All results below come from a machine-learned surrogate that estimates what the named method would give; none is a calculation or measurement. Some random noise has been added.

With exchange and correlation described by surrogate r2SCAN, the work of separation for In(101) on β-YF3-type YF3(111) with a sheet density of 1.2e15 H atoms per cm² where the two meet (remark: not checked against measurements) is about 0.03 J/m2.
For the S_i defect at the interface that Si(001) forms with amorphous Zr0.7La0.3O1.85 (remark: an idealized interface; a learned potential made the glass), the surrogate r2SCAN solute segregation energy (energy with the dopant at its preferred interface site less that with it in the semiconductor) is -1.95 eV.
Surrogate HSE06 pair binding energy (energy of the isolated neutral defects minus that of the neutral pair) for one Ti atom in an interstitial position and Ta at an interstitial site side by side in zinc-blende GaAs: about 0.8 eV.
The short answer is that the surrogate r2SCAN+rVV10 relaxed work of separation (impurity left on the energetically preferred surface) for NiAl(110) bonded to TiB(101) (FeB structure) with 8.6 C atoms per square nanometre in between (remark: this method has passed no lab check, and failed one on pairs that react) is 2.56 J/m2.
With exchange and correlation described by surrogate r2SCAN, the segregation energy (best interface site versus semiconductor bulk, negative values favour pile-up) for the Sb_Ge substitutional defect located at the Ge(111)/Zr boundary (remark: an idealized interface) is -0.8 eV.
Q: What is the surrogate r2SCAN segregation energy per dopant atom for the Fe_i defect at the Pt3In (relaxed from COD 9009698)/Si(001) interface (remark: an idealized interface)? A: -1.76 eV.
What does surrogate r2SCAN give for the segregation energy (best interface site versus semiconductor bulk, negative values favour pile-up) of As on a host lattice site at the interface between ZrSi and Si(110) (remark: an idealized interface)? -0.4 eV.
The surrogate HSE06 prediction for the binding energy (energy released when two neutral defects form a neutral pair) of the O adatom with Hf at a site normally held by Mo as its nearest neighbour in monolayer MoS2 is 1.1 eV.
The table lists the surrogate HSE06 neutral complex binding energy for substitutional La on the Si site and N at an interstitial site side by side in SiGe, ordered as zinc blende (the real alloy is random) as about 2.3 eV.
Here the segregation energy (negative when the best interface site is more stable than a site inside the semiconductor) for an interface between ZrNi2Ga and Ge(110) containing an interstitial Mn atom (remark: an idealized interface) is given by surrogate r2SCAN as -2.8 eV.
What does surrogate HSE06 give for the pair binding energy of a complex of one Hf atom in place of a host Ge atom and Ga at a site normally held by Ge at nearest-neighbour separation in Ge (remark: all defects neutral)? about -0.2 eV.
Surrogate r2SCAN+rVV10 puts the work of separation for Au(111) deposited over Al at 9.1 atoms per nm² on Mo-ended rhombohedral MoB2-type MoB2(0001) (remark: this method has passed no lab check, and failed one on pairs that react) at 4.0 J/m2.
Note that the surrogate r2SCAN work of separation after relaxation for the Ag(001)/quartz-type SiO2(0001) boundary decorated with B at an areal density of 7.8 nm^-2 (remark: not checked against measurements) is 0.00 J/m2.
